Estimates, from a fitted model

Columns: ML-estimated volume per atom [Å³ per atom]; ML-estimated ΔH_f [eV per atom]; ML-estimated indentation hardness [GPa]
Rb7Zn12As12, 25 -0.48 2.4
Cs2HfPbSe4, 35 -1.28 1.1
BaPF7, 13.8 -3.38 1.7
Ta4P4H12N2O19, 11.2 -1.89 4.0
CaMn2Be3Si2.96C0.04O12, 10.5 -3.00 7.4
EuLi10C2Br3O3, 14.9 -1.60 2.7
BaNaCr2Cl9, 25 -1.86 1.6
Ag3EuV, 21 -0.04 1.9